A fitted model's guesses for possibly hypothetical materials (not simulated directly):

We ran ML-r2SCAN+rVV10 with HSE06 band edges on NbSi₂ (101̄0) on GeS (100) (remark: this method failed a lab check) and found that its n-type Schottky barrier height is 0.73 eV.
We ran ML-r2SCAN+rVV10 with HSE06 band edges on ThTe (110) on SrCN₂ (011̄2) (remark: this method failed a lab check) and found that its n-type Schottky barrier height is 0.84 eV.
When Au (111) on MgF₂ (110) is calculated with ML-r2SCAN+rVV10 with HSE06 band edges (remark: this method failed a lab check), the n-type Schottky barrier height is 3.31 eV.
When PdAs₂ (100) on GaP (110) is calculated with ML-r2SCAN+rVV10 with HSE06 band edges (remark: this method failed a lab check), the n-type Schottky barrier height is 1.39 eV.